Estimated by a model fitted to DFT

Task: estimate the ML-predicted HSE06 result for substitutional N on the O site in the first coordination shell of a single Mn atom replacing Al in α-Al2O3 (remark: shallow levels aren't counted).
Answer: -1/-2 level, VBM-referenced 4.92 eV

Task: estimate the ML-HSE06 result for Mg on Si's site next to Sn on Si's site in 4H-SiC (remark: shallow levels aren't counted).
Answer: 0/-1 thermodynamic level (from VBM) 0.71 eV

Task: estimate the ML-estimated HSE06 result for I substituting for O paired with Lu substituting for Hf in monoclinic HfO2 (remark: shallow levels aren't counted).
Answer: (+4/+2) level measured from the valence band maximum 0.68 eV